# Neural-network predictions for real and hypothetical materials

Compound; Space group; System; Theory; Remark; Result
Ge14H13N3O6; No. 4; -; ML-HSE06; -; estimated band gap 2.89 eV
amorphous TiO2–Y2O3–ZrO2–Lu2O3 (45.3 mol% TiO2, 16.4 mol% Y2O3, 28.9 mol% ZrO2, 9.4 mol% Lu2O3); -; -; ML-r2SCAN+rVV10; a learned potential made the glass; formation energy -3.64 eV/atom
Ir; P63/mmc; dilute Mn solute; ML-r²SCAN; -; heat of solution from its element -0.92 eV
Ca4Ni4GePtO12; P-1; -; ML-r2SCAN+U; -; shear modulus 68 GPa
K2S; Fm-3m; -; ML-r2SCAN0; -; static dielectric constant 5.25
CaVO(AsO4); No. 19; -; ML-r2SCAN+U; -; hole mass 4.6 m_e
NaTa0.5Sb0.5O3/NaSbO3 on Sr0.5Pb0.5TiO3(001); -; -; an ML model of a dielectric-dependent hybrid with spin–orbit coupling; this method failed a lab check; electron barrier from the first layer into the second -2.18 eV
ZrB12 on AlP(001); -; -; ML-r²SCAN; -; interface energy 1.53 J/m²
Ba4Sr4Te2Se3S3; No. 47; -; ML-HSE06; -; electronic permittivity 4.73
Sc3Pt3Al2; No. 193; (10-12) surface plane; ML-r²SCAN; -; work function 3.77 eV
amorphous Hf0.7Si0.3O2 on Ge; -; -; ML-r2SCAN with hybrid band edges; "a learned potential made the glass; this method failed a lab check"; electron barrier 3.13 eV
AlP/AlP0.625Sb0.375 heterojunction (substrate: GaAs(110)); -; -; ML-HSE06 with spin–orbit coupling; this method failed a lab check; electron barrier from the first layer into the second 0.10 eV
Cs4Pt5I6Cl12; No. 2; -; ML-r²SCAN; -; estimated band gap 1.29 eV
Zn2Sn2AsP3; No. 5; Ir-on-Sn substitution (IrSn), growth conditions giving the lowest defect formation energy; ML-r2SCAN with HSE06 band edges; further charges may be stable; formation energy with Fermi level in mid gap 2.82 eV
CsCd4Ga5S12; No. 1; -; ML-HSE06; -; estimated band gap 3.12 eV
CaNbFe2Ge3O11; No. 2; -; ML-r2SCAN+U; -; hole mass 27.0 m_e
TiCoNi; No. 164; neutral Ti vacancy (VTi), titanium-rich environment; ML-r²SCAN; -; formation energy 2.31 eV
Ca2Zn5Si; No. 63; (150) surface plane; ML-r²SCAN; -; work function 3.53 eV
orthorhombic RuB2 (100)/orthorhombic HfSi2 (001) interface, lattice match 4; -; -; ML-r2SCAN+rVV10; this method failed a lab check; work of separation 3.13 J/m²
amorphous Si77B23 oxynitride with 20% N; -; -; ML-r²SCAN; a learned potential made the glass; static dielectric constant 4.33
amorphous Ge29Sb9Te62; -; -; ML-HSE06; a learned potential made the glass; estimated gap without tail states 1.19 eV
Nb5Ge3B; No. 62; (101) surface plane; ML-r²SCAN; -; surface energy 1.91 J/m2
hexagonal Ta2AlC (0001)/orthorhombic Sr3GeO (010) interface; -; -; ML-r2SCAN+rVV10; this method failed a lab check; work of separation 1.73 J/m²
zircon-type HfSiO4 (101) on tetragonal SrO2 (001), lattice match 2; -; -; ML-r2SCAN+rVV10 with HSE06 band edges; -; valence offset (film less substrate) -0.78 eV